Rough figures, taken from calculations and perturbed at random

monoclinic hafnia (P21/c, no. 14), vacancy–Nb complex (v_Hf–Nb_Hf)
functional: approximate hybrid DFT (HSE06)
remark: the host may rearrange around Nb_Hf–v_Hf(+1); Nb_Hf–v_Hf can rearrange into a lower defect
(+/3−) CTL below the CBM: 3.86 eV